Approximate values from a learned model for known or invented materials (not first-principles results):

Compound & Space group & Theory & Direction-averaged coefficient of linear thermal expansion (CLTE) at 300 K [10⁻⁶/K] \\
\hline
Re$_2$BaC$_2$ & I4/mmm & ML-r2SCAN & 6.7 \\